Approximate values: calculated results with some random noise added.

Using approximate r²SCAN, we find that the conduction band offset (Ge less Si) for the Ge/Si(111) interface is about 0.24 eV.
Approximate HSE06 | As substituting for Ge or Si at the Si/Si₀.₇₅Ge₀.₂₅(001) interface (1.66×10¹⁴ cm⁻²) (remark: the alloy is an ordered stand-in) | partition energy (inside Si less inside Si0.75Ge0.25) | 0.02 eV
Method: approximate r²SCAN+rVV10 with HSE06 band edges; property: conduction offset (film less substrate); structure: a film of BaCO₃(001) on RbHoO₂(0001) (remark: 4f levels left out); value: about 0.53 eV.
The electron barrier for an AlB2-type YSi₂(101̄0)/ZnSb(100) stack (remark: this method failed a lab check: a barrier's change between two metals on one substrate), according to approximate r²SCAN+rVV10 with HSE06 band edges, is about 0.53 eV.
If approximate r²SCAN (VASP, relaxed, force limit: 0.01) is used for S_Ge at film site 8 of the a-Ti₀.₆₂(Si,Ge)0.38/Si₀.₅Ge₀.₅ contact (9-fold Ti coordination, sample 3), the resulting shift of the electron barrier is about 0.0 eV.
For the Y_Zr-Y_Zr complex in m-ZrO₂ (remark: the host may rearrange around Y_Zr–Y_Zr(+2); the host may rearrange around Y_Zr(+1)), the binding energy (positive if they attract) (Y_Zr(+1) + Y_Zr(+1) → Y_Zr–Y_Zr(+2)) expected from approximate PBE0 is about 0.9 eV.
For the Sr_Hf-Vac_O complex in m-HfO₂, the lowest energy found relative to the nearest pair (charge 0, 3.73 Å apart) at the approximate r²SCAN level of theory is 1.4 eV.
As for Sn in place of Al or In at the interface of In0.5Al0.5As on InP(001) (1.43×10¹⁴ per cm²), the energy relative to the main interface site (in place of In, in the seventh atomic layer of InP) with approximate r²SCAN comes out at 0.11 eV.
Using approximate HSE06, we find that the binding energy (positive if they attract) (La_Zr(-1) + Ti_Hf(-2) → La_Zr–Ti_Hf(-3)) for the La_Zr-Ti_Hf complex in ZrHfO₄ (Pc, modeled as an ordered alloy) is 0.16 eV.
Entry for the Al_Si-Vac_Si complex in Si: approximate r²SCAN transition level above valence band (-1/-2) = 0.94 eV.
We report the approximate HSE06 binding energy (positive if they attract) (Fermi level at mid-gap) for the Sb_Ge-Vac_Ge complex in Ge as about 1.3 eV.
The approximate HSE06 prediction for the migration barrier (along [0 0 1]) of Gaᵢ migration in HfSiO₄ (I4₁/amd, zircon-type, 1+ charge state) is 0.56 eV.
For Mnᵢ migration in SiC (F4̄3m, 3C, 1+ charge state) (remark: At the highest saddle the closed shell isn't the lowest electronic state; If the spin changes on the way, to 4 unpaired electrons, the barrier in r2SCAN could be as low as 2.45 eV; If the spin changes on the way, to 4 unpaired electrons, the barrier in HSE06 could be as low as 2.24 eV; If the spin changes on the way, to 2 unpaired electrons, the barrier in r2SCAN in the smaller cell could be as low as 3.25 eV), the approximate HSE06 migration barrier (in all three dimensions) is 4.46 eV.
Question: For the La_Hf-Vac_O complex in HfO₂ (Pca2₁), what is the transition level below conduction band (-1/-3) in approximate HSE06? Answer: about 0.75 eV.
